Estimated by a model fitted to DFT

1. 4H-SiC, B substituting for Si in the first coordination shell of Sb occupying one C site: estimated HSE06 binding energy associated with B_Si(0) + Sb_C(+1) → B_Si–Sb_C(+1) 2.26 eV
2. Si-I, nearest-neighbor pair of a K interstitial and a Ga atom occupying a Si site: surrogate HSE06 energy gain upon Ga_Si(-1) + K_i(+1) → Ga_Si–K_i(0) 0.6 eV
3. 2H-MoS2 (P63/mmc), nearest-neighbour pair of substitutional Se on the S site and Ga on the Mo sublattice: ML-predicted HSE06 defect-pair binding energy for Ga_Mo(-2) + Se_S(0) → Ga_Mo–Se_S(-2) 0.04 eV
4. WS2, Hf_i [+4], bulk 2H: surrogate r2SCAN rate-limiting migration barrier 1.49 eV
5. HfO2 (Pca21, No. 29), vanadium interstitial paired with the O vacancy: surrogate DFT-HSE06 (remark: shallow levels aren't counted) transition level above valence band (+2/+1) 3.38 eV
6. wurtzite GaN, nearest-neighbour configuration of one Co atom in an interstitial position and the C-on-N substitution: surrogate HSE06 binding energy (positive if they attract) (C_N(-1) + Co_i(+2) → C_N–Co_i(+1)) 1.63 eV
7. TiO2 (P42/mnm), migration of interstitial Ta, rutile, charge +3: estimated HSE06 migration enthalpy 1.73 eV
8. monoclinic Ga2O3, nearest-neighbour configuration of Sr substituting for Ga and C on the O sublattice: ML-estimated HSE06 binding energy (positive if they attract) (C_O(+1) + Sr_Ga(-1) → C_O–Sr_Ga(0)) 0.98 eV
9. diamond (C), Cd on C's site next to Sn on C's site: ML-HSE06 fixed-charge binding energy for Cd_C(+1) + Sn_C(0) + h⁺ → Cd_C–Sn_C(+2) 3.08 eV
10. corundum (Al2O3), Ti-on-Al substitution in the first coordination shell of one P atom in place of a host Al atom: ML-estimated HSE06 binding energy, neutral complex from neutral partners 0.71 eV
11. wurtzite AlN, interstitial Cl atom next to Co at an interstitial site: estimated HSE06 defect-pair binding energy for Cl_i(-1) + Co_i(+1) → Cl_i–Co_i(0) 1.14 eV
12. rhombohedral YOF, Br_i with charge -1: ML-predicted r2SCAN rate-limiting migration barrier 1.24 eV
13. zircon, ZrSiO4, substitutional Al on the Si site next to interstitial Mn: surrogate HSE06 (remark: shallow levels aren't counted) +3/+2 charge-state transition energy above the VBM 1.48 eV
14. monoclinic ZrO2 (P21/c), S_O-Si_O pair: estimated HSE06 (remark: shallow levels aren't counted) 0/-2 ionization level above the VBM 3.7 eV
15. bulk hexagonal BN, Nb_B-Zn_B pair: ML-predicted HSE06 charge-neutral pair binding energy 2.74 eV
16. beta-Si3N4 (P63/m), Li occupying one Si site directly beside substitutional Ca on the Si site: surrogate HSE06 (remark: shallow levels aren't counted) transition level above valence band (+1/0) 0.4 eV
17. rock-salt MgO, Be substituting for Mg as a nearest neighbour of a vacant O site: ML-HSE06 pair binding energy (Be_Mg(-1) + v_O(0) → Be_Mg–v_O(-1)) 0.36 eV
18. HfZrO4 (Pc), Ta_Hf-N_i complex, an ordered alloy: ML-HSE06 binding energy (positive if they attract) (Ta_Hf(0) + N_i(-1) → Ta_Hf–N_i(-1)) 0.37 eV
19. GeO2, mobile interstitial As with charge +3, rutile: ML-estimated r2SCAN migration energy 2.02 eV
20. InGaZnO4 (P2/m), vacancy left by a missing Zn atom directly beside Si at a site normally held by Zn, an ordered alloy: estimated HSE06 (remark: shallow levels aren't counted) ε(+1/0) − E_V 0.65 eV
21. HfSiO4 (I41/amd), complex of Be at a site normally held by Hf and the Y_Si substitutional defect at nearest-neighbour separation: estimated HSE06 (remark: shallow levels aren't counted) 0/-1 thermodynamic level (from VBM) 1.3 eV